{"formula": "Mg(0001)/Tl2PtCl6(100) stack", "xc": "ML-r2SCAN+rVV10 with HSE06 band edges", "remark": "this method failed a lab check", "n-type Schottky barrier height [eV]": 0.50}